Neural-network predictions for real and hypothetical materials:

At the ML-r²SCAN level, rhombohedral ScNpO4 [R-3m] shows a me* (∥ ab) of 4 m_0.

According to ML-r²SCAN, Sr5(PO4)3Cl [P63/m] has a me* (∥ ab) of 0.5 m_0.

At the ML-r²SCAN level, trigonal Ag2MnLu2S6 [P-31m] shows a me* (∥ ab) of 1.2 m_0.

At the ML-r²SCAN level, tetragonal Ti3Ir4Bi2Sb2 [I-42m] shows a me* (∥ ab) of 0.4 m_0.

According to ML-r2SCAN+rVV10, tetragonal CaBiS2F [P4/nmm] has a me* (∥ ab) of 0.11 m_0.

According to ML-r²SCAN, trigonal Sc3SiN3Se2 [P321] has a me* (∥ ab) of 1.6 m_0.

According to ML-r2SCAN+rVV10, NaTmS2 [R-3m] has a me* (∥ ab) of 0.5 m_0.

At the ML-r²SCAN level, tetragonal Rb2NiF6 (rubidium hexafluoronickelate(IV)) [I4/mmm] shows a me* (∥ ab) of 5 m_0.

According to ML-r²SCAN, rhombohedral Na4La3ThU3N11 [R-3m] has a me* (∥ ab) of 3 m_0.

At the ML-r²SCAN level, rhombohedral Ra3CaB2PdO9 [R-3m] shows a me* (∥ ab) of 3 m_0.

According to ML-r²SCAN, rhombohedral ScTiO3 [R-3] has a me* (∥ ab) of 5 m_0.

According to ML-r²SCAN, tetragonal Tl2SrMo2O8 [P-4m2] has a me* (∥ ab) of 1.8 m_0.

At the ML-r2SCAN+rVV10 level, tetragonal Sr5H12N8O8 [I-4] shows a me* (∥ ab) of 4 m_0.

At the ML-r2SCAN+rVV10 level, tetragonal Ag2SCl4 [I4/mmm] shows a me* (∥ ab) of 0.4 m_0.

At the ML-r2SCAN+rVV10 level, rhombohedral La3GdCo3HS8 [R3m] shows a me* (∥ ab) of 4 m_0.

At the ML-r2SCAN+rVV10 level, tetragonal K7O2Br3 [I4/mmm] shows a me* (∥ ab) of 0.4 m_0.

According to ML-r²SCAN, trigonal KAl(SO4)2 (potassium aluminium sulfate) [P3m1] has a me* (∥ ab) of 0.5 m_0.

According to ML-r2SCAN+U, tetragonal Mg30LaCaO32 [P4/mmm] has a me* (∥ ab) of 0.5 m_0.

At the ML-r²SCAN level, trigonal GaF3 (gallium trifluoride) [P-31m] shows a me* (∥ ab) of 0.5 m_0.

According to ML-r²SCAN, rhombohedral Ag3Sc3SnO8 [R-3m] has a me* (∥ ab) of 0.6 m_0.

According to ML-r²SCAN, hexagonal Nd2ZrO4(CrO4) [P63] has a me* (∥ ab) of 7 m_0.

According to ML-r²SCAN, tetragonal Zr2Pt2GaSb [I-42d] has a me* (∥ ab) of 0.9 m_0.

According to ML-r²SCAN, rhombohedral Ag3Y3HfSe8 [R-3m] has a me* (∥ ab) of 0.7 m_0.

According to ML-r²SCAN, Zn3CoTe4 [P3m1] has a me* (∥ ab) of 5 m_0.

According to ML-r2SCAN+U, trigonal CsU(PO4)2 [P-3m1] has a me* (∥ ab) of 2.3 m_0.

According to ML-r²SCAN, trigonal SrPd(PO4)2 [P-3] has a me* (∥ ab) of 10 m_0.

According to ML-r²SCAN, rhombohedral NiCaCr2O8 [R-3] has a me* (∥ ab) of 6 m_0.

According to ML-r²SCAN, trigonal CaNa2Se2 [P-3m1] has a me* (∥ ab) of 0.29 m_0.

At the ML-r2SCAN+rVV10 level, tetragonal Cs2AgBr7 [I4/mmm] shows a me* (∥ ab) of 0.15 m_0.

At the ML-r2SCAN+rVV10 level, trigonal Rb2Y2Sn4S9 [P-3] shows a me* (∥ ab) of 0.7 m_0.

According to ML-r2SCAN+rVV10, tetragonal ordered CsLiTe0.5S0.5 [P4mm] has a me* (∥ ab) of 0.4 m_0.

At the ML-r²SCAN level, Ra7Y6F31 [R3] shows a me* (∥ ab) of 0.9 m_0.